Throughout this document, values are a machine-learned model's estimates of what the named functional would produce, not calculations or measurements. Some random noise has been added.

The value we adopt for the surrogate HSE06 defect-pair binding energy of a defect pair in crystalline InGaZnO4, with Ga and Zn ordered in rows with a single Zn vacancy next to Co at a site normally held by Zn (remark: all defects neutral) is 3.0 eV.
Applied to Ga substituting for Si at the interface of Si(111) with an overlayer of Ir2Si (remark: an idealized interface), surrogate r2SCAN gives the dopant segregation energy (positive if the dopant prefers the semiconductor interior to every interface site) as -0.5 eV.
What does surrogate HSE06 give for the binding energy (neutral pair relative to its separate neutral parts, positive if bound) of one Au atom in place of a host Ge atom in the first coordination shell of one In atom in place of a host Ge atom in Ge (Fd-3m)? 0.6 eV.
Surrogate r2SCAN+rVV10 puts the relaxed film-substrate work of separation for LiTaO3(10-10) (lithium niobate structure) coated with Au(001), with Al at a coverage of 1.06 ML at the boundary (remark: this method failed a lab check: a work of adhesion's change between two substrates) at 1.5 J/m².
Going by surrogate r2SCAN, the dopant segregation energy (best interface site relative to the semiconductor interior, negative if the interface is preferred) for the Be-on-Si substitution at the interface of TaSn2 on SiGe(001) (remark: an idealized interface) should be -1.2 eV.
For an interface between WGe2 and Si(110) containing interstitial Pd (remark: an idealized interface), surrogate r2SCAN gives the bulk-to-interface segregation energy as -1.9 eV.
The value we adopt for the surrogate r2SCAN relaxed separation work (lower of the values for leaving the impurity on the film or on the substrate) of a layer of CuAu(101) on a substrate of Ta2C(01-11) (anti-CdI2 structure) with 1.9e14 N atoms per square centimetre sandwiched between them (remark: not checked against measurements) is 2.0 J/m².
In the surrogate r2SCAN+rVV10 description of an interface holding Mn at a coverage of 1/2 ML between Ir(001) and ZrSiO4(100) (zircon structure) (remark: this method failed a lab check: a work of adhesion's change between two substrates), the relaxed work of separation (impurity left on the energetically preferred surface) is 1.73 J/m2.
For the interface between Pt(111) and rutile-type TiO2(110) containing 7.8 atoms/nm² of P (remark: not checked against measurements), the relaxed separation energy per unit area expected from surrogate r2SCAN is 0.75 J/m².
Question: For a single Y atom replacing Ge as a nearest neighbour of Cu at a site normally held by Ge in SiGe, ordered as zinc blende (the real alloy is random), what is the binding energy (neutral pair relative to its separate neutral parts, positive if bound) in surrogate HSE06? Answer: 1.7 eV.
The surrogate r2SCAN prediction for the bulk-to-interface segregation energy of the O interstitial sitting between the amorphous Al0.6Hf0.4O1.7 film and the SiGe(001) surface (remark: an idealized interface; a learned potential made the glass) is about -0.2 eV.
